Q: What does ML-r²SCAN+rVV10 give for Si0.52La0.36Al0.12O0.94N0.55 glass (remark: a learned potential made the glass)?
A: The E is 104 GPa.

Task: estimate the ML-r²SCAN+rVV10 result for Ge27As32Se30S11 glass (at.%) (remark: a learned potential made the glass).
Answer: E 25 GPa

Q: What does an ML model of a dielectric-dependent hybrid+SOC give for the CaSnO3–SrHfO3 heterointerface, pseudomorphic on BaSnO3(001) (remark: this method failed a lab check)?
A: The band offset VBM(CaSnO3) − VBM(SrHfO3) is -0.1 eV.

Q: What does ML-RPBE give for a (0001)-oriented surface of Cu5F (P-3m1)?
A: The E_ad of O using RPBE is 1.8 eV.

Task: estimate the ML-r2SCAN meta-GGA result for Sc4OIr3 (Pm-3m).
Answer: ρ(300 K) 8 μΩ·cm

Q: What does ML-r²SCAN+rVV10 give for Ta2O5–HfO2–Al2O3 glass (54.1 mol% Ta2O5, 36.1 mol% HfO2, 9.8 mol% Al2O3) (remark: a learned potential made the glass)?
A: The formation energy per atom is -3.2 eV per atom.

Q: What does ML-r²SCAN+rVV10 give for TaAlGa3Ge2 (I-4)?
A: The K_0 is 97 GPa.

Q: What does ML-r2SCAN meta-GGA give for a (001)-oriented surface of LaNiAl (Pnma)?
A: The work function is 2.8 eV.

Q: What does ML-r²SCAN+rVV10 with HSE06 band edges give for trigonal Si3N4(10-10)/rhombohedral RbTmO2(0001) (remark: 4f levels left out)?
A: The band offset VBM(Si3N4) − VBM(RbTmO2) is -1.7 eV.

Q: What does ML-r²SCAN+rVV10 give for amorphous Hf47La34Mo19 oxynitride with 72% N (remark: a learned potential made the glass)?
A: The E is 115 GPa.

Task: estimate the ML-r²SCAN+rVV10 result for Ba3CdTe5 (P63/m).
Answer: effective mass of holes 0.9 m₀

Q: What does ML-r2SCAN meta-GGA give for Nb and Gd on each other's sites in GdNb7O19 (P-6c2) (charge: 0)?
A: The swap energy ΔE_swap for two nearby atoms is 2.3 eV.

Q: What does ML-r2SCAN meta-GGA give for LaCuO2 (P4/mmm)?
A: The Drude plasma energy ħΩ_p is 1.9 eV.

Task: estimate the ML-r²SCAN+rVV10 result for Al3Sc(111) on MoC(10−11) (remark: this method failed a lab check).
Answer: reversible work per unit area to separate the interface into two free surfaces 3.2 J m-2

Q: What does ML-r²SCAN with HSE06 band edges give for a film of HfGe2 on Si(001), with Mo segregation (remark: this method failed a lab check)?
A: The E_c − E_F at the interface is 0.3 eV.

Task: estimate the ML-HSE06+SOC result for the Cd0.8125Zn0.1875Se–AlAs heterointerface, pseudomorphic on GaSb(001) (remark: this method failed a lab check).
Answer: band offset CBM(AlAs) − CBM(Zn0.1875Cd0.8125Se) 0.6 eV